{"formula": "Mg2AlNbO6", "sg": "Fm-3m", "xc": "ML-r2SCAN+rVV10", "estimated band gap [eV]": 3.21}
{"formula": "In6SnBi3Au3", "sg": "C2/m", "xc": "ML-r2SCAN+rVV10", "estimated band gap [eV]": 0.00}